# Machine-learning estimates for possibly hypothetical materials

When the F$\bar{4}$3m ZnSe(110)/Fm$\bar{3}$m LiI(110) heterojunction is calculated with ML-r²SCAN+rVV10 with HSE06 band edges, the valence band offset of ZnSe with respect to LiI is 0.59 eV.